Estimates, from a fitted model

For each compound: ML-estimated thermal conductivity [W m⁻¹ K⁻¹]; ML-estimated melting temperature [kelvins]; ML-estimated Debye temperature Θ_D [K]; ML-estimated tensile modulus [GPa]
LiY0.82Dy0.18F4, 4.34 1098 413 90
IF3, 1.14 355 174 22.8
Sn3P4Pd, 11.2 897 288 94
Cd3AgBr3F4, 0.81 864 187 40.8
Na3VMo3H4O15, 1.65 839 350 50
CsNa5Te3, 1.21 1113 176 23.8
Na8TiP4, 1.80 1073 332 40.5
Cs2LiMoCl6, 0.75 846 183 24.3
CuSe3, 2.15 660 217 48.6
KAlSi, 6.5 1105 353 56
Cu8GeBi2Se9, 0.63 1002 200 51
Rb2PdBr4, 0.95 738 131 16.0
Fe2SiO5, 7.5 1657 602 194
NaAgTe, 0.61 1060 172 33.2
CuZnSe2, 13.6 1210 236 55
Ba3SmTa3O12, 1.23 1998 363 170
Sr(HO)2, 8.1 1016 337 48.4
ZrPtSb, 5.0 1778 235 122
Ga5Fe3O12, 7.4 1761 582 222
Mn3Sn2Te6, 1.17 994 151 39.0
KLuSe2O8, 2.32 1130 291 58
As2Te5, 1.02 619 167 37.7
Zr0.95Ta0.05Br3.23 (P6_3/mcm), 0.96 811 139 21.0
ordered Mg2Si0.25Sn0.75, 3.84 1129 385 82
FeCoO2, 7.6 1834 460 151
BaNaBiS3, 0.61 1163 213 50
LaFe0.96Cu0.04O3, 5.4 2015 457 198
CuSbSe3, 1.18 753 191 41.9
HoTlMoSe4, 1.00 1263 165 44.4
Ce0.98Tb0.02O2N0.0042, 9.8 2842 453 218
SrSb2Ru2, 16.6 1682 238 97
FS0.94Se0.06, 1.23 249 163 11.5